Machine-learning estimates, not calculations

estimated r²SCAN+rVV10 gives Fm3̄m LaH₂(111) on R3̄c NdAlO₃(0001) (remark: this method failed a lab check: work of separation) a work of separation W_sep of 1.2 J m-2.

estimated r²SCAN+rVV10 predicts that Fm3̄m CdF₂(110) on F4̄3m GaSb(110) has a work of separation W_sep of 0.7 J m-2.

estimated r²SCAN+rVV10 predicts that Pm3̄m NiAl(110) on R3̄m RbHoSe₂(101̄4) (remark: this method failed a lab check: work of separation) has a work of separation W_sep of 0.8 J m-2.

estimated r²SCAN+rVV10 predicts that I4/mmm MoSi₂(001) on I4/mmm In(001) has a work of separation W_sep of 1.7 J m-2.

estimated r²SCAN+rVV10 predicts that Pm3̄m K₃OI(100) on Pcca BiGaO₃(001) has a work of separation W_sep of 1.5 J m-2.

estimated r²SCAN+rVV10 predicts that Fm-3m Pb(111) on Pm-3m TiRe(100) has a work of separation W_sep of 2.8 J m-2.

estimated r²SCAN+rVV10 gives Fm-3m TbN(100) on Cmcm SnSe(111) a work of separation W_sep of 0.8 J m-2.

estimated r²SCAN+rVV10 predicts that Pb(001) on C-ended WC(0001) (tungsten carbide structure) (remark: this method has passed no lab check, and failed one on pairs that react) has a work of separation W_sep of 2.1 J m-2.

estimated r²SCAN+rVV10 gives P6₂22 NbGe₂(101̄0) on Immm K₂PtS₂(001) (remark: this method failed a lab check: work of separation) a work of separation W_sep of 1 J m-2.

estimated r²SCAN+rVV10 gives Fm-3m Ag(111) on Fm-3m Yb(111) a work of separation W_sep of 2.2 J m-2.

estimated r²SCAN+rVV10 gives Cmmm Ta₅B₆(010) on Pnma SrCaGe(100) (remark: this method failed a lab check: work of separation) a work of separation W_sep of 1.4 J m-2.

estimated r²SCAN+rVV10 gives I4₁/amd Mo₂N(001) on Pm3̄m TiTc(110) a work of separation W_sep of 4.3 J m-2.